Machine-learning estimates, not calculations

surrogate HSE06 run on 3C-SiC, Vac_Si-mediated Sr_Si diffusion, q=-2 finished: migration barrier = 4.62 eV